Estimates, from a fitted model

# ML-estimated highest phonon frequency [cm⁻¹]; ML-estimated heat of formation [eV/atom]; ML-estimated thermal conductivity [W m⁻¹ K⁻¹]; ML-estimated volume per atom [Å³]; ML-estimated Young's modulus [GPa]
SmIO, 464 -2.99 2.8 25 56
CaH4N2, 3793 -0.58 6.4 10.4 49
Mn2CoSe4, 252 -0.59 1.5 19.0 73
Mn0.8Ni0.2TiF6, 660 -3.28 1.9 13.9 52
NaVOF4, 976 -2.82 1.6 13.6 37
Rb2Al2P2S9, 625 -1.05 1.2 26 27
SnWSe4, 296 -0.39 1.8 24 50
GeClN, 879 -0.55 9 19.3 59
Na2MnGeSe4, 295 -0.86 1.1 26 30
CdC2, 1696 0.65 14 14.5 90
Ca2ZnTeO6, 748 -2.37 2.6 11.8 160
NbSe1.98Te0.02, 304 -0.96 4.1 22 66
K6CoO4 (P63mc), 519 -1.37 1.5 21 35
Sn0.7Ge0.3O2, 830 -1.97 37 11.1 280
InAs0.46P0.54, 316 -0.33 18 26 79
ScAgC2, 1428 -0.08 22 13.3 130